Neural-network predictions for real and hypothetical materials (not simulated directly).

ML-r2SCAN with HSE06 band edges run on Na2TeGe2O7 [P-1], Na vacancy (remark: further charges may be stable) finished: (-1/0) level relative to the valence band maximum = 1.3 eV
ML-r²SCAN run on largely disordered AlMg/a-SiO₂ (remark: a learned potential made the glass) finished: work of separation W_sep without relaxation = 1.4 J/m2
ML-r²SCAN run on ZnZrTe [#129] finished: ΔH_f = -0.6 eV atom⁻¹
ML-r2SCAN+U and HSE06 run on AgScMnO(PO₄)₂ [#62] finished: ε_∞ = 3.7
ML-r²SCAN run on amorphous Se₀.₆₂P₀.₂₉As₀.₀₉ (remark: a learned potential made the glass) finished: low-frequency dielectric constant = 11
ML-r²SCAN run on Zr3ScGa2Fe6Sb4Pt2 [C2/c] finished: shear modulus = 57 GPa
ML-r²SCAN run on AcAl4 [I4/mmm] finished: ρ(300 K) = 21 μΩ·cm
ML-r2SCAN+rVV10 run on Cmcm TiSi2(010) on Pnnm CuSe2(101) (remark: this method failed a lab check) finished: work of interfacial separation = 2.4 J/m2